Approximate values from a learned model (not first-principles results)

Mg₁₅Sc₅ZnGa₃B₃₂ (space group P4/mmm, tetragonal)
functional: ML-DFT (r2SCAN)
ħω_p (r²SCAN): 3.87 eV

PbVO₃ (space group P2₁/m, monoclinic), temperature: 300 K
functional: ML-r2SCAN+U
κ_lat without phonon-isotope scattering: 3.4 W m⁻¹ K⁻¹

vanadium (space group P4₁32, cubic), Sn as a dilute alloying solute
functional: ML-DFT (r2SCAN)
enthalpy of solution from the pure element: -0.48 eV

Na₂CdTe₂ (space group Ibam, orthorhombic), (101) surface plane, from the bulk band edges
functional: ML-r2SCAN+rVV10
valence band maximum below the vacuum level: 4.90 eV